Crystal & Functional & Interface energy [J/m²] \\
\hline
CoGa3/InGaP2(110) interface & ML-r²SCAN & 0.8 \\
Co2Si on Si(111), with segregated Er & ML-r²SCAN & -0.1 \\
Y2C/AlP(110) interface & ML-r²SCAN & -0.8 \\
La/Ga2AsSb(110) interface & ML-r²SCAN & -3.5 \\
GdB6 on Ge(001) & ML-r²SCAN & 1.0 \\
Ti2Pd/CdSe(10-10) interface & ML-r²SCAN & 0.0 \\
Ti5Ge3 on Si(001), with segregated F & ML-r²SCAN & -0.1 \\
GdB6/3C-SiC(100) interface & ML-r²SCAN & 2.1 \\
TaRu/GaN(10-10) interface & ML-r²SCAN & 0.9 \\
YIr/6H-SiC(000-1) interface & ML-r²SCAN & 1.3 \\
Cr3Ge on CdTe(110) & ML-r²SCAN & 1.8 \\
Ta2B/GaN(0001) interface & ML-r²SCAN & 1.3 \\
Hf5Si3/4H-SiC(000-1) interface & ML-r²SCAN & 1.8 \\
HfC/InGaAs2(001) interface & ML-r²SCAN & 0.8 \\
ScGa on Cd2SeTe(110) & ML-r²SCAN & -0.6 \\
Pd2Si/AlGaN2(10-10) interface & ML-r²SCAN & 1.9 \\
ScIn3/AlGaN2(10-10) interface & ML-r²SCAN & 0.4 \\
ZrOs2/ZnSe(001) interface & ML-r²SCAN & 0.5 \\
MgIn/GaP(110) interface & ML-r²SCAN & 0.4 \\
Mg2Cu on InGaP2(001) & ML-r²SCAN & 0.0 \\
RhBi/Ge(110) interface & ML-r²SCAN & 0.1 \\
Er3Si5/AlAs(001) interface & ML-r²SCAN & 0.2 \\
TaRu/InAlAs2(001) interface & ML-r²SCAN & 0.6 \\
ZrNi2Ga/InAs(110) interface & ML-r²SCAN & 0.3 \\
TaRu/H-terminated diamond(110) interface & ML-r²SCAN & 1.1 \\
Zr3Au on Si(111) & ML-r²SCAN & -0.5 \\
V/ZnTe(110) interface & ML-r²SCAN & 0.9 \\
ZrPt3/InP(100) interface & ML-r²SCAN & 0.8 \\
Ni5Ga3/ZnS(110) interface & ML-r²SCAN & 1.2 \\
Ho on InP(110) & ML-r²SCAN & -3.8 \\
Ni2Ga3/6H-SiC(0001) interface & ML-r²SCAN & 1.9 \\
Sr/InP(100) interface & ML-r²SCAN & -2.7 \\